Estimates, from a fitted model

Columns: ML-estimated energy gap [eV]; ML-estimated volume per atom [Å³]
sodium tin bismuth oxide NaSn$_{2}$BiO$_{6}$, 3.15, 12.75
Bi$_{0.46}$As$_{1.54}$Se$_{2.73}$S$_{0.27}$, 1.25, 25.4
CaCd2WO6, 3.33, 12.77
PdPb2I6, 1.44, 37.8
HgMg4Te4S, 1.86, 30.7
Ca(HS)$_{2}$, 4.62, 18.38
barium nickel selenide Ba$_{2}$NiSe$_{3}$, 0.78, 28.4
BaGa$_{0.5}$Au$_{0.5}$I$_{5}$O$_{15}$, 2.76, 16.06